BaZnF₄ (010) [Cmc2₁] on a Si (100) [Fd3̄m] substrate, fit 4 by ML-r2SCAN+rVV10 with HSE06 band edges -> conduction-band edge of BaZnF₄ above that of Si 0.74 eV